Surrogate-model predictions

## SiC [F-43m], F migration by the vacancy mechanism, 3C, on Si's site, paired with a vacancy of Si, charge +1
ML-HSE06 results
long-range migration barrier: 7.3 eV

## monoclinic HfO2, Lu in place of one Hf atom next to interstitial Cr
estimated HSE06 results
binding energy (positive if they attract) (Lu_Hf(-1) + Cr_i(+3) → Lu_Hf–Cr_i(+2)): 0.93 eV